Machine-learning estimates, not calculations

hexagonal Tc(10-11) deposited on hexagonal ZnO(11-20) by ML-estimated r²SCAN+rVV10 (remark: this method failed a lab check: work of separation) => work of separation 2.41 J/m²
NaCl-type InTe(111) deposited on monoclinic PbTi3O7(001) by ML-estimated r²SCAN+rVV10 (remark: this method failed a lab check: work of separation) => work of separation 0.58 J/m²
L12 VRh3(100) deposited on trigonal CaCd2P2(0001) by ML-estimated r²SCAN+rVV10 (remark: this method failed a lab check: work of separation) => work of separation 2.17 J/m²
Cmcm Pd3S(001) on Fm-3m NbC(100) by ML-estimated r²SCAN+rVV10 => work of separation 2.02 J/m²
α-Al(100) deposited on perovskite KTaO3(100) by ML-estimated r²SCAN+rVV10 (remark: this method failed a lab check: work of separation) => work of separation 0.63 J/m²
spinel ZnCr2O4(111) deposited on cubic ZnGa2O4(111) by ML-estimated r²SCAN+rVV10 => work of separation 2.12 J/m²
monoclinic Cu6Sn5(001) deposited on tetragonal Pt3Ge(211) by ML-estimated r²SCAN+rVV10 => work of separation 2.71 J/m²
orthorhombic NiSi(001) deposited on cubic BaMoO3(100) by ML-estimated r²SCAN+rVV10 => work of separation 2.03 J/m²